Estimated by a model fitted to DFT

Pmmn Ag3Sn(100) on P4/mbm Mo3B2(100)
functional: ML-r2SCAN+rVV10
separation work: 2.75 J/m²

F-43m NiMnSb(111) on a Pm-3n W(111) substrate
functional: ML-r2SCAN+rVV10
separation work: 4.89 J/m²

CuZn(110)/rhombohedral perovskite-structured LaAlO3(10−14) interface
functional: ML-r2SCAN+rVV10
remark: this method failed a lab check: a work of adhesion's change between two substrates
ideal work of separation (W_sep): 1.09 J/m²

I-42d CuGaSe2(110) on a Pm-3m KTaO3(110) substrate
functional: ML-r2SCAN+rVV10
separation work: 0.96 J/m²

Pm-3m TiRu(110) on a P213 RhSi(100) substrate
functional: ML-r2SCAN+rVV10
separation work: 4.1 J/m²

Fm-3m NaBr(100) on a P42/mnm CoF2(110) substrate
functional: ML-r2SCAN+rVV10
separation work: 0.5 J/m²

Pm-3m YAg(111) on Pm-3m HoHg(100)
functional: ML-r2SCAN+rVV10
separation work: 2.46 J/m²

P-3m1 SrMg2As2(0001) on a F-43m GaN(100) substrate
functional: ML-r2SCAN+rVV10
separation work: 2.78 J/m²

Zr(0001)/TaN-terminated TaN(10−11) (tungsten carbide type) interface
functional: ML-r2SCAN+rVV10
remark: this method has passed no lab check, and failed one on pairs that react
ideal work of separation (W_sep): 4.55 J/m²

Zr(0001) on B-ended NbB2(0001) (aluminium diboride structure)
functional: ML-r2SCAN+rVV10
remark: this method has passed no lab check, and failed one on pairs that react
ideal work of separation (W_sep): 7.1 J/m²

I4/mmm In(101) on a R-3m NaLuS2(10-14) substrate
functional: ML-r2SCAN+rVV10
remark: this method failed a lab check: work of separation
separation work: 0.49 J/m²

Fm-3m NaBr(110) on a Pna21 BiInO3(100) substrate
functional: ML-r2SCAN+rVV10
separation work: 0.81 J/m²

Pm-3m SrTl(111) on a P-6m2 MoP(10-11) substrate
functional: ML-r2SCAN+rVV10
separation work: 2.04 J/m²

Pm-3m ZrRh3(111) on a Fm-3m Pd(110) substrate
functional: ML-r2SCAN+rVV10
separation work: 3.87 J/m²

Pm-3m YB6(110) on Pm-3m KMgF3(100)
functional: ML-r2SCAN+rVV10
remark: this method failed a lab check: work of separation
separation work: 1.01 J/m²

P42/nmc Nb4O5(201) on P-3m1 ZrSe2(0001)
functional: ML-r2SCAN+rVV10
remark: this method failed a lab check: work of separation
separation work: 0.75 J/m²

Fd-3m YPt2(111) on a R-3m Ba3P2O8(0001) substrate
functional: ML-r2SCAN+rVV10
remark: this method failed a lab check: work of separation
separation work: 1.54 J/m²

P4/mmm CoPt(101) on an I-42m V3S(101) substrate
functional: ML-r2SCAN+rVV10
separation work: 3.77 J/m²

Fm-3m PbTe(110) on a Pm-3m SrTiO3(110) substrate
functional: ML-r2SCAN+rVV10
separation work: 0.51 J/m²

R3m NiS(11-20) on Fddd TiGe2(111)
functional: ML-r2SCAN+rVV10
separation work: 1.52 J/m²

La(001)/B-terminated rhenium diboride-structured ReB2(0001) interface
functional: ML-r2SCAN+rVV10
remark: this method has passed no lab check, and failed one on pairs that react
ideal work of separation (W_sep): 3.46 J/m²

Pm-3m ThRh3(110) on a P63/mmc PtSn(10-11) substrate
functional: ML-r2SCAN+rVV10
separation work: 3.49 J/m²

P4/mbm V3B2(100) on a Pm-3m KTaO3(110) substrate
functional: ML-r2SCAN+rVV10
remark: this method failed a lab check: work of separation
separation work: 2.6 J/m²

Cmcm ScSi(001) on a P63mc AlN(10-10) substrate
functional: ML-r2SCAN+rVV10
remark: this method failed a lab check: work of separation
separation work: 2.63 J/m²

P4/nmm ZrSiSe(001) on a P-4m2 InGaAs2(001) [zincblende (100)] substrate
functional: ML-r2SCAN+rVV10
remark: this method failed a lab check: work of separation
separation work: 0.36 J/m²

Pm-3m LaZn(100) on a Fm-3m AgCl(100) substrate
functional: ML-r2SCAN+rVV10
remark: this method failed a lab check: work of separation
separation work: 1.96 J/m²

P63/mcm Zr5Si3(10-10) on a Pm-3m BaMoO3(110) substrate
functional: ML-r2SCAN+rVV10
separation work: 2.7 J/m²

P-62m Pt2Ge(10-11) on P213 RhSi(100)
functional: ML-r2SCAN+rVV10
separation work: 2.87 J/m²

Pm-3m HoMg(110) on Pm-3m Sr3BiN(110)
functional: ML-r2SCAN+rVV10
remark: this method failed a lab check: work of separation
separation work: 1.03 J/m²

Pm-3n Cr3Si(110) on P63/m Nb3Te4(10-10)
functional: ML-r2SCAN+rVV10
separation work: 3.01 J/m²

I4/mmm Y2BiO2(101) on a Pm-3n V3Sb(110) substrate
functional: ML-r2SCAN+rVV10
separation work: 2.86 J/m²

Fd-3m LaMg2(111) on an I4/mcm CuAl2(110) substrate
functional: ML-r2SCAN+rVV10
separation work: 2.28 J/m²